Neither calculated nor measured, every value below is a machine-learned model's estimate of what the named method would find. Some random noise has been added.

The predicted impurity-modified work of separation for an interface holding 6.3e14 atoms/cm² of C between Ru(0001) and O-terminated PdCoO2(0001) (remark: not checked against measurements), using ML-predicted r²SCAN, is about 2.5 J/m2.
Here the binding energy (positive if they attract) (between neutral defects) for a defect pair of S at an interstitial site and N at an interstitial site in monoclinic zirconium(IV) oxide is given by ML-predicted HSE as 2.5 eV.
Here the pair binding energy (neutral defects, positive if bound) for a defect pair of a substitutional S impurity at the Te site and a substitutional O impurity at the Te site (S$_{\mathrm{Te}}$–O$_{\mathrm{Te}}$) in zinc-blende CdTe is given by ML-predicted HSE as about 0.0 eV.
In the ML-predicted HSE description of the first-neighbour pair formed by an extra vanadium atom on the monolayer and Cl substituting for S in monolayer MoS2, the binding energy (neutral pair relative to its separate neutral parts, positive if bound) is 2.2 eV.
The predicted relaxed work of separation (cost per unit area of detaching the film, with the impurity on the more favourable face) for an overlayer of Co(0001) on WO3(001) with B at 0.29 monolayer coverage at the buried interface (remark: not checked against measurements), using ML-predicted r²SCAN, is 1.29 J/m2.
For reference, the ML-predicted r²SCAN+rVV10 relaxed work of separation for a film of Au(001) on TaB(101) with C at 0.56 monolayer coverage at the interface (remark: this method has passed no lab check, and failed one on pairs that react) is 1.9 J/m2.
Property: solute segregation energy (energy with the dopant at its preferred interface site less that with it in the semiconductor); system: a single O interstitial at the plane of contact between Mg2La (relaxed from COD 2206344) and Si(111) (remark: an idealized interface); ML-predicted r²SCAN value: -1.6 eV.
Entry for a Ba substitutional on Si next to a Te substitutional on C in 3C-SiC: ML-predicted HSE E_bind (neutral defects, energy released on pairing) = 1.6 eV.
Going by ML-predicted HSE, the binding energy (positive if they attract) (between neutral defects) for the Fe–As complex (Fe_i–As_O) in ZnGaInO4 (P2/m, an ordered alloy) should be about 1.9 eV.
In ML-predicted r²SCAN, the work of separation associated with Pt(001) on O-terminated PdCoO2(0001) with B at an areal density of 13.4 nm^-2 trapped beneath the film (remark: not checked against measurements) is about 3.76 J/m2.
Our ML-predicted r²SCAN+rVV10 estimate of the work of separation for YOF(0001) covered first with 2.0 atoms of H per square nanometre and then with V(110) (remark: this method failed a lab check: a work of adhesion's change between two substrates) is about 0.94 J/m2.
Here the minimum segregation energy (interface minus semiconductor interior, at the most favourable site) for an interstitial B atom at the interface of RhGe on Si(001) (remark: an idealized interface) is given by ML-predicted r²SCAN as about -2.8 eV.
If ML-predicted HSE is used for the complex formed when interstitial Ni joins the vacancy-dopant cluster Al3V in diamond-cubic Ge (Fd-3m) (remark: all defects neutral), the resulting interstitial trapping energy is about 2.3 eV.
With ML-predicted HSE, the binding energy (positive if they attract) (between neutral defects) for Sb on Ga's site next to vanadium on Ga's site in zinc-blende GaP (F-43m) is 0.9 eV.
The value we adopt for the ML-predicted r²SCAN+rVV10 interfacial work of separation of the Co(0001)/LiF(001) interface with 9.5 Cl atoms per square nanometre (remark: this method failed a lab check: a work of adhesion's change between two substrates) is 0.2 J/m2.
For a Ni dopant on a Si site paired with an As dopant on a Si site in zinc blende SiGe (alloy with ordered site occupancy), we find the ML-predicted HSE association energy (isolated defects minus complex) for neutral pair from neutral constituents to be 1.6 eV.
If ML-predicted HSE is used for V_{Cu}–Zr_{i} in cubic Cu2O (dicopper oxide) (Pn-3m), the resulting binding energy (positive if they attract) (between neutral defects) is 2.6 eV.
